amorphous Ge22Si9S49Te20
functional: ML-r2SCAN+rVV10
remark: a learned potential made the glass
density ρ: 3.32 g/cm3

a-Zn0.77Sn0.17In0.06Ox
functional: ML-r2SCAN+rVV10
remark: a learned potential made the glass
density ρ: 5.96 g/cm3

amorphous Ni60Al25Y15 oxynitride with 41% N
functional: ML-r2SCAN+rVV10
remark: a learned potential made the glass
density ρ: 4.90 g/cm3

a-Ge0.25Sb0.52Se0.23
functional: ML-r2SCAN+rVV10
remark: a learned potential made the glass
density ρ: 5.61 g/cm3